formula, symmetry, method, result
Cs3KPa2I12, P1, ML-r²SCAN+rVV10 shifted to the HSE06 gap, direct optical absorption onset E_onset at 1 μm⁻¹ 3.3 eV
CoSnInSe3, Cm, ML-r²SCAN+rVV10 and PBEsol+U, highest shear-mode piezoelectric charge coefficient 21 pC/N
Hf6TaFe3Si2C5, P63/mmc, ML-r2SCAN, phonon free energy F_ph(1000 K) -269 meV/atom
YPd2Al4Ga, Pmmm, ML-r2SCAN, bulk modulus divided by modulus of rigidity 1.9